| crystal | symmetry | theory | birefringence |
|---|---|---|---|
| GaCaY3S7 | P63 | ML-r2SCAN meta-GGA | 0.020 |
| MgCa3Se4 | P-43m | ML-r2SCAN, of the electrons alone, at long wavelengths | 0.000 |
| FrF5 | P1 | ML-r2SCAN and HSE06 | 0.404 |
| GaF3 | P-3c1 | ML-r2SCAN0, of the electrons alone, at long wavelengths | 0.006 |
| CoNiP4O12 | P1 | ML-r2SCAN+U and HSE06 | 0.022 |
| MgMo2O4 | Cm | ML-r2SCAN+U and HSE06 | 0.212 |
| BiTa2ScNd4O14 | C2/c | ML-HSE06 hybrid DFT | 0.042 |
| Zr4HfThGe2O16 | P2 | ML-r2SCAN meta-GGA | 0.063 |